Calculated results with some random noise added

crystal	space group	case	method	remark	result
BeO	-	Si on interstitial sites [0], wurtzite	approximate r2SCAN	The test that the top is a first-order saddle didn't settle	migration barrier (within the (0 0 1) plane) 0.42 eV
SnO2	P42/mnm	interstitial B [+3], rutile	approximate r2SCAN	-	kinetic barrier to long-range diffusion (along [0 0 1]) 1.13 eV
θ-Al2O3	-	mobile interstitial La [+3]	approximate HSE06	-	activation energy for migration (along [0 1 0]) 1.46 eV
Ge	Fd-3m	Se hopping via vacancies, diamond-cubic, on Ge's site, paired with a vacancy of Ge, charge -2	approximate HSE06	-	migration barrier (in all three dimensions) 1.07 eV
GaSb	F-43m	Zr_i carrying total charge +2, zinc-blende, unpaired electrons: 2	approximate r2SCAN	If the spin changes on the way, to 0 unpaired electrons, the barrier in r2SCAN could be as low as 1.59 eV	migration energy (in all three dimensions) 1.88 eV
GaN	-	diffusing Ge interstitials, q = +2, wurtzite	approximate r2SCAN	-	kinetic barrier to long-range diffusion (within the (0 0 1) plane) 1.07 eV
BAs	-	Si_B with a neighbouring V_B, q = -2, zinc-blende	approximate HSE06	-	migration barrier (in all three dimensions) 3.9 eV
TaC	Fm-3m	Ag_Ta–V_Ta complex, rock-salt	approximate r2SCAN	The lowest form has the vacancy as far from the guest as the definition allows, so they may repel, and be kept together only by the definition	migration enthalpy (in all three dimensions) 4.4 eV